{"compound": "CdIn2SeS3", "space_group": "Imm2", "system": "Se on the S site", "method": "ML-r2SCAN+rVV10 with HSE06 band edges", "remark": "further charges may be stable", "acceptor ionization energy (-1/0) [eV]": 2.1}
{"compound": "Cd2GeSiAs4", "space_group": "I-4", "system": "Hf on Si's site", "method": "ML-r2SCAN with HSE06 band edges", "remark": "further charges may be stable", "acceptor ionization energy (-1/0) [eV]": 1.3}
{"compound": "YCuTe2", "space_group": "P3m1", "system": "Y on the Te site", "method": "ML-HSE06 hybrid DFT", "remark": "further charges may be stable", "acceptor ionization energy (-1/0) [eV]": 0.9}
{"compound": "CsK2Ho(VO4)2", "space_group": "P-3m1", "system": "O self-interstitial", "method": "ML-r2SCAN with HSE06 band edges", "remark": "further charges may be stable; 4f levels left out", "acceptor ionization energy (-1/0) [eV]": 3.2}
{"compound": "K3AlAs2", "space_group": "P-1", "system": "Ge replacing As", "method": "ML-r2SCAN+rVV10 with HSE06 band edges", "remark": "further charges may be stable", "acceptor ionization energy (-1/0) [eV]": 0.7}
{"compound": "Sn2SeS3", "space_group": "P-1", "system": "Sn on the S site", "method": "ML-DD-RSH-CAM", "remark": "further charges may be stable", "acceptor ionization energy (-1/0) [eV]": 1.9}
{"compound": "TbBi2O4Br", "space_group": "P4/mmm", "system": "C replacing Bi", "method": "ML-r2SCAN with HSE06 band edges", "remark": "further charges may be stable; 4f levels left out", "acceptor ionization energy (-1/0) [eV]": 1.8}
{"compound": "BaAsSe3", "space_group": "P21/c", "system": "P replacing Se", "method": "ML-r2SCAN+rVV10 with HSE06 band edges", "remark": "further charges may be stable", "acceptor ionization energy (-1/0) [eV]": 1.2}
{"compound": "WSeO", "space_group": "P-6m2", "system": "O on the W site", "method": "ML-HSE06 hybrid DFT", "remark": "further charges may be stable", "acceptor ionization energy (-1/0) [eV]": 1.0}
{"compound": "Ge2SiAs3", "space_group": "C2/m", "system": "C replacing As", "method": "ML-HSE06 hybrid DFT", "remark": "further charges may be stable", "acceptor ionization energy (-1/0) [eV]": 0.1}
{"compound": "RbMgF3", "space_group": "P63/mmc", "system": "Li on Mg's site", "method": "ML-DD-RSH-CAM", "remark": "further charges may be stable", "acceptor ionization energy (-1/0) [eV]": 4.1}
{"compound": "CoTe2O5", "space_group": "Pbcn", "system": "vanadium replacing Co", "method": "ML-HSE06 hybrid DFT", "remark": "further charges may be stable", "acceptor ionization energy (-1/0) [eV]": 2.6}